Rough figures, taken from calculations and perturbed at random.

For Ga on Mg's site next to N on O's site in MgO (Fm-3m), the binding energy (positive if they attract) (Fermi level at mid-gap) at the approximate HSE level of theory is 1.43 eV.
System: N on O's site next to interstitial H in α-quartz GeO2 (P3121); functional: approximate HSE; binding energy (positive if they attract) (Fermi level at mid-gap): about 1.8 eV.
In approximate PBE0, the binding energy (positive if they attract) (Sn_Ga(+1) + v_Ga(0) → Sn_Ga–v_Ga(+1)) associated with Sn on Ga's site next to a vacancy of Ga in InGaZnO4 (P2/m, an ordered alloy) (remark: the host may rearrange around Sn_Ga–v_Ga(+1); the host may rearrange around v_Ga(0); v_Ga can rearrange into a lower defect) is about 0.42 eV.
Q: What is the approximate PBE0 binding energy (positive if they attract) (P_Si(-1) + H_i(-1) → P_Si–H_i(-2)) for P on Si's site next to interstitial H in alpha-quartz SiO2 (P3221) (remark: the host may rearrange around P_Si–H_i(-2))? A: about 0.18 eV.
As for a H interstitial defect complexed with a substitutional Si impurity at the In site (H<sub>i</sub>–Si<sub>In</sub>) in zinc-blende InP (F-43m), the binding energy (positive if they attract) (Si_In(+1) + H_i(+1) → Si_In–H_i(+2)) with approximate HSE comes out at 0.17 eV.
Approximate HSE puts the binding energy (positive if they attract) (Fermi level at the conduction band's bottom) for a La vacancy defect complexed with a substitutional Y impurity at the La site (VLa–YLa) in hexagonal La<sub>2</sub>O<sub>3</sub> (P-3m1) (remark: a level of Y_La(-1) may be missing) at 0.00 eV.
For B on a lattice site complexed with As on a lattice site (BC–AsC) in cubic diamond (C), approximate HSE gives the binding energy (positive if they attract) (As_C(+1) + B_C(-1) → As_C–B_C(0)) as about 0.95 eV.
For the binding energy (positive if they attract) (Ge_Zr(-2) + Y_Zr(-1) → Ge_Zr–Y_Zr(-3)) of a substitutional Y impurity at the Zr site complexed with a substitutional Ge impurity at the Zr site (YZr–GeZr) in m-ZrO<sub>2</sub>, approximate HSE yields about -0.1 eV.
For reference, the approximate HSE binding energy (positive if they attract) (Sb_Ge(+1) + F_i(-1) → Sb_Ge–F_i(0)) for a F interstitial defect complexed with Sb on a lattice site (F<sub>i</sub>–Sb<sub>Ge</sub>) in Ge-I is 0.38 eV.
For a substitutional Cu impurity at the Ga site complexed with a substitutional Be impurity at the Ga site (CuGa–BeGa) in zinc-blende GaAs (F-43m), the binding energy (positive if they attract) (Fermi level at mid-gap) at the approximate HSE level of theory is about -0.38 eV.
Evaluating the binding energy (positive if they attract) (N_O(0) + v_Y(-3) → N_O–v_Y(-3)) for an Y vacancy defect complexed with a substitutional N impurity at the O site (VY–NO) in cubic Y<sub>2</sub>O<sub>3</sub> with approximate PBE0 gives about 0.1 eV.
